Machine-learning estimates, not calculations

ML-estimated r²SCAN+rVV10 predicts that the monoclinic Nb2Se (100)/B1 NaI (100) interface (remark: this method failed a lab check: work of separation) has a work of separation of 0.48 J/m².

ML-estimated r²SCAN+rVV10 predicts that P4/mmm TiAl(110) on P63/mmc Hf(0001) has a work of separation of 3.82 J/m².

ML-estimated r²SCAN+rVV10 gives the cubic YH2 (110)/monoclinic LaNbO4 (010) interface (remark: this method failed a lab check: work of separation) a work of separation of 1.38 J/m².

ML-estimated r²SCAN+rVV10 gives P63/mmc Nb2GaC(10-10) on Fm-3m VN(100) a work of separation of 1.87 J/m².

ML-estimated r²SCAN+rVV10 predicts that the interface between Ir (001) and Hf-terminated SrHfO3 (010) (remark: this method failed a lab check: a work of adhesion's change between two substrates) has a work of separation of 1.8 J/m².

ML-estimated r²SCAN+rVV10 predicts that the orthorhombic BaPd (010)/cubic Mg2Sn (110) interface (remark: this method failed a lab check: work of separation) has a work of separation of 0.9 J/m².

ML-estimated r²SCAN+rVV10 gives the AlB2-type YbSi2 (11-20)/hexagonal Cd (0001) interface a work of separation of 1.02 J/m².

ML-estimated r²SCAN+rVV10 gives the interface between Ru (0001) and TiB (210) (remark: this method has passed no lab check, and failed one on pairs that react) a work of separation of 5.73 J/m².

ML-estimated r²SCAN+rVV10 predicts that the cubic FeRh (110)/tetragonal MgF2 (110) interface (remark: this method failed a lab check: work of separation) has a work of separation of 0.73 J/m².

ML-estimated r²SCAN+rVV10 gives the cubic MgPd (100)/rhombohedral Bi4Te3 (01-15) interface (remark: this method failed a lab check: work of separation) a work of separation of 1.93 J/m².

ML-estimated r²SCAN+rVV10 predicts that the orthorhombic HfSi2 (010)/B2 NdZn (111) interface has a work of separation of 2.97 J/m².

ML-estimated r²SCAN+rVV10 predicts that the interface between Ni (001) and corundum-type In2O3 (11−20) (remark: this method failed a lab check: a work of adhesion's change between two substrates) has a work of separation of 2.09 J/m².